Values estimated by a neural network (not simulated directly):

* amorphous SnO2-ZnO-Al2O3 (molar ratio 47.6:44.3:8.1): ML-r2SCAN+rVV10 (remark: a learned potential made the glass) Young's modulus 121 GPa
* amorphous Hf64Fe27Al9 oxide: ML-r2SCAN+rVV10 (remark: a learned potential made the glass) Young's modulus 136 GPa
* amorphous Te74W18Ta5La3 oxide: ML-r2SCAN+rVV10 (remark: a learned potential made the glass) Young's modulus 48.7 GPa
* melt-quenched amorphous (SnO2)0.726(In2O3)0.166(Ga2O3)0.108: ML-r2SCAN+rVV10 (remark: a learned potential made the glass) Young's modulus 124 GPa
* amorphous SnO2-Al2O3-SiO2 (molar ratio 69.7:12.4:18): ML-r2SCAN+rVV10 (remark: a learned potential made the glass) Young's modulus 122 GPa
* amorphous Ga30As9Te36Ge25: ML-r2SCAN+rVV10 (remark: a learned potential made the glass) Young's modulus 41.3 GPa
* amorphous TiO2-P2O5 (molar ratio 67.5:32.5): ML-r2SCAN+rVV10 (remark: a learned potential made the glass) Young's modulus 72 GPa
* amorphous ZnO-Ga2O3-SnO2 (molar ratio 63.3:13:23.7): ML-r2SCAN+rVV10 (remark: a learned potential made the glass) Young's modulus 107 GPa
* Ni75B15Ta10 glass: ML-r²SCAN (remark: a learned potential made the glass; the modulus is about 15% above a fully relaxed glass's) Young's modulus 139 GPa
* amorphous N65Y19La16 oxide: ML-r2SCAN+rVV10 (remark: a learned potential made the glass) Young's modulus 51.0 GPa
* amorphous SnO2-In2O3-SiO2-WO3 (molar ratio 51.2:25:11.2:12.5): ML-r2SCAN+rVV10 (remark: a learned potential made the glass) Young's modulus 103 GPa
* amorphous Ta2O5-HfO2-ZrO2 (molar ratio 56.2:32.8:10.9): ML-r2SCAN+rVV10 (remark: a learned potential made the glass) Young's modulus 103 GPa
* amorphous SiO2-Al2O3-Sc2O3-Na2O (molar ratio 78:14:4.9:3): ML-r2SCAN+rVV10 (remark: a learned potential made the glass) Young's modulus 74 GPa
* amorphous Ge59Te41: ML-r2SCAN+rVV10 (remark: a learned potential made the glass) Young's modulus 37.3 GPa
* amorphous La2O3-MgO-HfO2 (molar ratio 42.9:45.7:11.4): ML-r2SCAN+rVV10 (remark: a learned potential made the glass) Young's modulus 91 GPa
* amorphous Sr46Ge16Te38: ML-r2SCAN+rVV10 (remark: a learned potential made the glass) Young's modulus 32.1 GPa
* amorphous Si36Hf26Lu19Al19 oxide: ML-r2SCAN+rVV10 (remark: a learned potential made the glass) Young's modulus 103 GPa
* amorphous N68Cu23H9 (ρ = 2.591 g/cm³): ML-r2SCAN+rVV10 (remark: a learned potential made the glass) Young's modulus 153 GPa
* amorphous Zn0.4Si0.36Al0.24O0.59N0.59: ML-r2SCAN+rVV10 (remark: a learned potential made the glass) Young's modulus 143 GPa
* amorphous Si31H28Al41 at 2.078 g/cm³: ML-r2SCAN+rVV10 (remark: a learned potential made the glass) Young's modulus 79 GPa
* amorphous Si57Ba31Al12 oxynitride with 14% N: ML-r2SCAN+rVV10 (remark: a learned potential made the glass) Young's modulus 67 GPa
* amorphous Si47Se27Ge17Te9: ML-r2SCAN+rVV10 (remark: a learned potential made the glass) Young's modulus 50.1 GPa
* Fe58B18Mg15Co9 glass: ML-r²SCAN (remark: a learned potential made the glass; the modulus is about 15% above a fully relaxed glass's) Young's modulus 132 GPa
* amorphous TiO2/MgO-doped P2O5 (5.7 mol% TiO2 and 3.8 mol% MgO): ML-r2SCAN+rVV10 (remark: a learned potential made the glass) Young's modulus 57 GPa